Surrogate-model predictions

ML-HSE06 gives a nearest-neighbor pair of a carbon interstitial and tantalum in place of one hafnium atom in monoclinic HfO2 (space group P21/c) a binding energy (positive if they attract) (Ta_Hf(0) + C_i(-2) → Ta_Hf–C_i(-2)) of 0.82 eV.
estimated HSE06 predicts that In substituting for Si as a nearest neighbour of Zn on the Si sublattice in silicon has an energy lowering upon pairing, In_Si(0) + Zn_Si(+1) → In_Si–Zn_Si(+1) of 1.47 eV.
ML-HSE06 gives the Nb_C-P_C pair in 4H-SiC a binding energy (positive if they attract) (Nb_C(-1) + P_C(+1) → Nb_C–P_C(0)) of 0.41 eV.
ML-HSE06 gives a nearest-neighbor pair of a H interstitial and Re in place of one Al atom in alpha-Al2O3 a binding energy (positive if they attract) (Re_Al(+3) + H_i(+1) → Re_Al–H_i(+4)) of -1.24 eV.